- monolayer MoSe2 channel with an a-Zr0.8Sr0.2O1.1N0.47 dielectric: ML-r²SCAN with hybrid band edges (remark: a learned potential made the glass; this method failed a lab check) electron barrier height 2.01 eV
- GaAs channel with an a-La0.6Zr0.4O1.7 dielectric: ML-r²SCAN with hybrid band edges (remark: a learned potential made the glass; this method failed a lab check) electron barrier height 1.95 eV
- InP channel with an a-Al0.7Nb0.3O1.8 dielectric: ML-r²SCAN with hybrid band edges, after melting in r²SCAN (remark: this method failed a lab check) electron barrier height 2.07 eV
- 4H-SiC channel with an a-TaInO4 dielectric: ML-r²SCAN with hybrid band edges (remark: a learned potential made the glass; this method failed a lab check) electron barrier height -0.61 eV
- monolayer MoSe2 channel with an a-Ta0.6La0.4O1.8N0.2 dielectric: ML-r²SCAN with hybrid band edges (remark: a learned potential made the glass; this method failed a lab check) electron barrier height 1.86 eV
- 4H-SiC channel with an a-Mg0.6Ga0.4O1.2 dielectric: ML-r²SCAN with hybrid band edges (remark: a learned potential made the glass; this method failed a lab check) electron barrier height -0.53 eV
- GaN channel with an a-Si0.9B0.1O1.67N0.19 dielectric: ML-r²SCAN with hybrid band edges (remark: a learned potential made the glass; this method failed a lab check) electron barrier height 3.96 eV
- InAs channel with an a-Si0.8Ta0.2S2.1 dielectric: ML-r²SCAN with hybrid band edges (remark: a learned potential made the glass; this method failed a lab check) electron barrier height 2.86 eV
- monolayer MoTe2 channel with an a-BO1.29N0.14 dielectric: ML-r²SCAN with hybrid band edges (remark: a learned potential made the glass; this method failed a lab check) electron barrier height 2.86 eV
- 4H-SiC channel with an a-Be0.9Dy0.1O1.05 dielectric: ML-r²SCAN with hybrid band edges (remark: a learned potential made the glass; this method failed a lab check; 4f levels left out) electron barrier height 1.70 eV
- monolayer MoTe2 channel with an a-Mg0.9La0.1O0.64N0.27 dielectric: ML-r²SCAN with hybrid band edges (remark: a learned potential made the glass; this method failed a lab check) electron barrier height 1.72 eV
- amorphous Hf0.8Mg0.2O1.8 on InAs: ML-r²SCAN with hybrid band edges (remark: a learned potential made the glass; this method failed a lab check) electron barrier height 3.47 eV
- monolayer MoS2 channel with an a-Al0.7Si0.3ON0.43 dielectric: ML-r²SCAN with hybrid band edges (remark: a learned potential made the glass; this method failed a lab check) electron barrier height 2.12 eV
- GaN channel with an a-Ga0.6Al0.4O1.09N0.27 dielectric: ML-r²SCAN with hybrid band edges (remark: a learned potential made the glass; this method failed a lab check) electron barrier height 0.86 eV
- amorphous Ge0.9Si0.1O2 on GaN: ML-r²SCAN with hybrid band edges (remark: a learned potential made the glass; this method failed a lab check) electron barrier height 1.14 eV
- amorphous Zr0.8Ca0.2O1.8 on InAs: ML-r²SCAN with hybrid band edges (remark: a learned potential made the glass; this method failed a lab check) electron barrier height 3.11 eV
- 4H-SiC channel with an a-Ta0.8Ge0.2O1.6 dielectric: ML-r²SCAN with hybrid band edges (remark: a learned potential made the glass; this method failed a lab check) electron barrier height 0.32 eV
- amorphous Y0.8Al0.2O1.5 on InGaSb2: ML-r²SCAN with hybrid band edges (remark: a learned potential made the glass; this method failed a lab check) electron barrier height 2.89 eV
- 4H-SiC channel with an a-B0.6Si0.4O1.46N0.16 dielectric: ML-r²SCAN with hybrid band edges (remark: a learned potential made the glass; this method failed a lab check) electron barrier height 3.47 eV
- Ge channel with an a-Nb0.6Hf0.4O2.3 dielectric: ML-r²SCAN with hybrid band edges (remark: a learned potential made the glass; this method failed a lab check) electron barrier height 1.41 eV
- GaN channel with an a-Ti0.6Si0.4O2 dielectric: ML-r²SCAN with hybrid band edges (remark: a learned potential made the glass; this method failed a lab check) electron barrier height 1.42 eV
- amorphous BeSiO3 on Ge: ML-r²SCAN with hybrid band edges (remark: a learned potential made the glass; this method failed a lab check) electron barrier height 4.37 eV
- amorphous Al2O3 on SiGe: ML-r²SCAN with hybrid band edges (remark: a learned potential made the glass; this method failed a lab check) electron barrier height 2.07 eV
- 3C-SiC channel with an a-Ti0.9Tb0.1Se1.95 dielectric: ML-r²SCAN with hybrid band edges (remark: a learned potential made the glass; this method failed a lab check; 4f levels left out) electron barrier height 0.92 eV
- amorphous Hf0.7B0.3O1.59N0.18 on 4H-SiC: ML-r²SCAN with hybrid band edges (remark: a learned potential made the glass; this method failed a lab check) electron barrier height 1.00 eV
- GaN channel with an a-AlLuO3 dielectric: ML-r²SCAN with hybrid band edges (remark: a learned potential made the glass; this method failed a lab check) electron barrier height 1.92 eV
- 4H-SiC channel with an a-Si0.8La0.2O1.16N0.5 dielectric: ML-r²SCAN with hybrid band edges (remark: a learned potential made the glass; this method failed a lab check) electron barrier height 2.10 eV
- GaN channel with an a-P0.9Sc0.1O2.4 dielectric: ML-r²SCAN with hybrid band edges (remark: a learned potential made the glass; this method failed a lab check) electron barrier height 4.89 eV
- GaN channel with an a-Zr0.8Al0.2O1.9 dielectric: ML-r²SCAN with hybrid band edges (remark: a learned potential made the glass; this method failed a lab check) electron barrier height 1.54 eV
- Ga2AsSb channel with an a-Ti0.6Zr0.4O2 dielectric: ML-r²SCAN with hybrid band edges (remark: a learned potential made the glass; this method failed a lab check) electron barrier height 1.27 eV
- amorphous Ti0.9La0.1O2 on GaN: ML-r²SCAN with hybrid band edges (remark: a learned potential made the glass; this method failed a lab check) electron barrier height 0.71 eV
- 4H-SiC channel with an a-La0.9Ca0.1O1.24N0.14 dielectric: ML-r²SCAN with hybrid band edges (remark: a learned potential made the glass; this method failed a lab check) electron barrier height -0.18 eV